{"compound": "Zn deposited on a-Al2O3", "method": "ML-DFT (r2SCAN)", "remark": "a learned potential made the glass; this method failed a lab check", "WF_eff [eV]": 3.88}
{"compound": "crystalline IrW deposited on a-HfO2, interfacial oxygen 2 nm⁻²", "method": "ML-DFT (r2SCAN)", "remark": "a learned potential made the glass; this method failed a lab check", "WF_eff [eV]": 4.59}
{"compound": "crystalline TaTiC2 deposited on a-HfO2, interfacial oxygen 4.5 nm⁻²", "method": "ML-DFT (r2SCAN)", "remark": "a learned potential made the glass; this method failed a lab check", "WF_eff [eV]": 3.71}
{"compound": "CrTa deposited on a-Al2O3", "method": "ML-DFT (r2SCAN)", "remark": "a learned potential made the glass; this method failed a lab check", "WF_eff [eV]": 3.90}
{"compound": "Mo3In deposited on a-HfO2", "method": "ML-DFT (r2SCAN)", "remark": "a learned potential made the glass; this method failed a lab check", "WF_eff [eV]": 3.95}
{"compound": "CuV deposited on a-HfO2", "method": "ML-DFT (r2SCAN)", "remark": "a learned potential made the glass; this method failed a lab check", "WF_eff [eV]": 3.90}
{"compound": "Mg3Sn deposited on a-Al2O3", "method": "ML-DFT (r2SCAN)", "remark": "a learned potential made the glass; this method failed a lab check", "WF_eff [eV]": 3.35}
{"compound": "TiZn deposited on a-ZrO2, interfacial oxygen 7 nm⁻²", "method": "ML-DFT (r2SCAN)", "remark": "a learned potential made the glass; this method failed a lab check", "WF_eff [eV]": 3.88}
{"compound": "MoSb deposited on a-HfO2", "method": "ML-DFT (r2SCAN)", "remark": "a learned potential made the glass; this method failed a lab check", "WF_eff [eV]": 4.47}
{"compound": "crystalline WAlN2 deposited on a-SiO2", "method": "ML-DFT (r2SCAN)", "remark": "a learned potential made the glass; this method failed a lab check", "WF_eff [eV]": 4.00}
{"compound": "Tl deposited on a-HfSiO4", "method": "ML-DFT (r2SCAN)", "remark": "a learned potential made the glass; this method failed a lab check", "WF_eff [eV]": 3.98}
{"compound": "Pb3Ir on amorphous Al2O3", "method": "ML-DFT (r2SCAN)", "remark": "a learned potential made the glass; this method failed a lab check", "WF_eff [eV]": 4.06}
{"compound": "Ag3Sr deposited on a-Al2O3", "method": "ML-DFT (r2SCAN)", "remark": "a learned potential made the glass; this method failed a lab check", "WF_eff [eV]": 3.36}
{"compound": "crystalline Zr3TaN4 deposited on a-Al2O3, interfacial oxygen 7 nm⁻²", "method": "ML-DFT (r2SCAN)", "remark": "a learned potential made the glass; this method failed a lab check", "WF_eff [eV]": 4.71}
{"compound": "crystalline Os deposited on a-ZrO2, interfacial oxygen 7 nm⁻²", "method": "ML-DFT (r2SCAN)", "remark": "a learned potential made the glass; this method failed a lab check", "WF_eff [eV]": 5.44}
{"compound": "crystalline Zn on amorphous Al2O3 with 4.5 O/nm² between them", "method": "ML-DFT (r2SCAN)", "remark": "a learned potential made the glass; this method failed a lab check", "WF_eff [eV]": 4.75}
{"compound": "BaY deposited on a-HfO2", "method": "ML-DFT (r2SCAN)", "remark": "a learned potential made the glass; this method failed a lab check", "WF_eff [eV]": 3.23}
{"compound": "crystalline OsPt deposited on a-Al2O3", "method": "ML-DFT (r2SCAN)", "remark": "a learned potential made the glass; this method failed a lab check", "WF_eff [eV]": 5.35}
{"compound": "AuAl deposited on a-Al2O3", "method": "ML-DFT (r2SCAN)", "remark": "a learned potential made the glass; this method failed a lab check", "WF_eff [eV]": 4.03}
{"compound": "PtTa on amorphous Al2O3 with 4.5 O/nm² between them", "method": "ML-DFT (r2SCAN)", "remark": "a learned potential made the glass; this method failed a lab check", "WF_eff [eV]": 4.78}
{"compound": "crystalline Mo3Mn on amorphous HfSiO4 with 2 O/nm² between them", "method": "ML-DFT (r2SCAN)", "remark": "a learned potential made the glass; this method failed a lab check", "WF_eff [eV]": 4.37}
{"compound": "Pt3Co deposited on a-HfO2", "method": "ML-DFT (r2SCAN)", "remark": "a learned potential made the glass; this method failed a lab check", "WF_eff [eV]": 5.00}
{"compound": "HfSc deposited on a-ZrO2", "method": "ML-DFT (r2SCAN)", "remark": "a learned potential made the glass; this method failed a lab check", "WF_eff [eV]": 3.63}
{"compound": "crystalline Pt3Ru deposited on a-Al2O3, interfacial oxygen 7 nm⁻²", "method": "ML-DFT (r2SCAN)", "remark": "a learned potential made the glass; this method failed a lab check", "WF_eff [eV]": 6.49}
{"compound": "crystalline NbIrC2 deposited on a-ZrO2", "method": "ML-DFT (r2SCAN)", "remark": "a learned potential made the glass; this method failed a lab check", "WF_eff [eV]": 4.30}
{"compound": "Fe3Os deposited on a-Al2O3", "method": "ML-DFT (r2SCAN)", "remark": "a learned potential made the glass; this method failed a lab check", "WF_eff [eV]": 4.48}
{"compound": "CdPb deposited on a-SiO2", "method": "ML-DFT (r2SCAN)", "remark": "a learned potential made the glass; this method failed a lab check", "WF_eff [eV]": 3.89}
{"compound": "InTi deposited on a-ZrO2, interfacial oxygen 2 nm⁻²", "method": "ML-DFT (r2SCAN)", "remark": "a learned potential made the glass; this method failed a lab check", "WF_eff [eV]": 3.78}
{"compound": "Mg3Al deposited on a-Al2O3", "method": "ML-DFT (r2SCAN)", "remark": "a learned potential made the glass; this method failed a lab check", "WF_eff [eV]": 3.39}
{"compound": "crystalline HfAuN2 on amorphous HfO2", "method": "ML-DFT (r2SCAN)", "remark": "a learned potential made the glass; this method failed a lab check", "WF_eff [eV]": 4.33}
{"compound": "Ca3Lu deposited on a-Al2O3", "method": "ML-DFT (r2SCAN)", "remark": "a learned potential made the glass; this method failed a lab check", "WF_eff [eV]": 3.27}
{"compound": "RhOs on amorphous SiO2", "method": "ML-DFT (r2SCAN)", "remark": "a learned potential made the glass; this method failed a lab check", "WF_eff [eV]": 4.51}